Machine-learning estimates for real and hypothetical materials

With ML-r²SCAN, we obtain for Nb2ScTaFe8 (No. 156) a bare plasma frequency ωpl of 2.67 eV. Calculations on Y6Ag5Tl (No. 65) with ML-r²SCAN yield a compression modulus of 70 GPa. With ML-r²SCAN+U, we obtain for Y11AlW12O48 (No. 8) an E_f of -2.90 eV/atom. With ML-HSE06 with spin–orbit coupling, we obtain for the AlGaP (Al content 87.5%)/Al0.1875Ga0.8125P0.875Sb0.125 heterojunction on GaAs0.25P0.75(001) (remark: this method failed a lab check) a valence-band edge of the first layer above that of the second layer of -0.82 eV. Calculations on the (10-1) surface of NbRuS4 (P1) with ML-r²SCAN+rVV10 yield a work function Φ of 5.88 eV. Calculations on Mg2PtZn6 (No. 12) with ML-r²SCAN yield an estimated E_gap of 0.00 eV. With ML-PBEsol with spin–orbit coupling, we obtain for Cu3SbS4 (No. 121) a resistivity ρ at 300 K of 73 μΩ-cm. With ML-r²SCAN, we obtain for CoIrAl2 (No. 139) a compression modulus of 209 GPa.